Compound; Space group; Case; Functional; Remark; E(0/1−) - E_VBM [eV]
ZrF4; P42/m; N on Zr's site; ML-HSE; further charges may be stable; 3.33